Machine-learning estimates, not calculations

{"formula": "corundum (Al2O3)", "case": "Ge–P defect pair (Ge(Al)–P(Al))", "xc": "ML-estimated HSE06 hybrid DFT", "E_bind for EF at the CBM (positive = bound) [eV]": -0.41}